# Predictions of a model fitted to DFT for possibly hypothetical materials (not calculations)

compound	symmetry	system	theory	remark	result
Ag6W3O8(TeO3)4	#15	iodine substitutional on tellurium (I_Te)	ML-HSE06	further charges may be stable	acceptor level (0/-) above Ev 2.04 eV
BaCaIn2P2Rh10	#123	-	ML-r2SCAN	-	elastic shear modulus 60 GPa
brownmillerite Ba2In2O5	-	lanthanum substitutional on barium (La_Ba)	ML-HSE06	further charges may be stable	donor level (+/0) above Ev 2.17 eV
NaLi3SiO4	I41/a	C on O's site	ML-r2SCAN with HSE06 band edges	further charges may be stable	donor level (+/0) above Ev 2.59 eV
ErMn2CoHg2O8	#13	-	ML-r2SCAN+U	4f levels left out	estimated bandgap 0.87 eV
Rh2TaGa (100) surface	#225	-	ML-r2SCAN	-	surface energy γ 2.13 J m-2
In0.0625Al0.6875Ga0.25As/In0.625Ga0.375P on GaP(001)	-	-	ML-HSE06 with spin–orbit coupling	this method failed a lab check	electron barrier from In0.0625Al0.6875Ga0.25As into In0.625Ga0.375P 0.09 eV
CuPd3 (111) surface	#221	-	ML-RPBE	-	DFT-RPBE OH adsorption energy 0.69 eV
Pd5Al	Cmmm	-	ML-PBEsol	-	resistivity ρ at 300 K 11.0 μΩ·cm
amorphous Si68Ta21Sc11 oxide	-	-	ML-r2SCAN	a learned potential made the glass	ΔEf -2.99 eV per atom
film of a-Ge0.9Hf0.1O1.1 on WSe2 monolayer	-	-	ML-r2SCAN with hybrid band edges	a learned potential made the glass; this method failed a lab check	electron barrier from WSe2 into Ge0.9Hf0.1O1.1 0.60 eV
SrEr3Al8Ni3Ir	#99	-	ML-r2SCAN	-	bulk modulus B0 86 GPa
trigonal PtTe2 (0001)/tetragonal CdAs2 (100)	-	-	ML-r2SCAN+rVV10 with HSE06 band edges	this method failed a lab check	n-type Schottky barrier 0.44 eV
orthorhombic GeAsSe (001) on a rhombohedral SrCeN2 (10-14) substrate	-	-	ML-r2SCAN+rVV10	this method failed a lab check	separation work 0.56 J m-2
film of a-Hf0.9Sc0.1O1.19N0.51 on GaAs	-	-	ML-r2SCAN with hybrid band edges	a learned potential made the glass; this method failed a lab check	electron barrier from GaAs into Hf0.9Sc0.1O1.19N0.51 1.42 eV
Ni7Co2O9	#225	neutral oxygen vacancy (V_O), O-rich growth conditions	ML-r2SCAN+rVV10	-	formation enthalpy 4.28 eV
Bi2Te3 monolayer/Ti (10-11) interface	-	-	ML-r2SCAN+rVV10 with HSE06 band edges	this method failed a lab check	n-type Schottky barrier -0.61 eV
Y2AlTe	#166	-	ML-PBEsol with spin–orbit coupling	-	resistivity ρ at 300 K 38.5 μΩ·cm
BaPdPb	P-6m2	(0001) surface	ML-r2SCAN	-	surface energy γ 0.69 J m-2
amorphous In36.7Si2.8O60.6	-	-	ML-r2SCAN	a learned potential made the glass	low-frequency dielectric constant 15.4
hexagonal NbSi2 (10-11)/tetragonal Ba2ZnN2 (110), lattice match 4	-	-	ML-r2SCAN+rVV10 with HSE06 band edges	this method failed a lab check	n-type Schottky barrier -0.07 eV
CdInPSe	R3m	S on P's site	ML-r2SCAN+rVV10 with HSE06 band edges	further charges may be stable	donor level (+/0) above Ev 1.37 eV
orthorhombic LaOS (110) on a rhombohedral LaSb5O12 (10-11) substrate	-	-	ML-r2SCAN+rVV10	this method failed a lab check	separation work 1.23 J m-2
cubic ZrRh3 (100) on a tetragonal BiOF (001) substrate	-	-	ML-r2SCAN+rVV10	this method failed a lab check	separation work 1.33 J m-2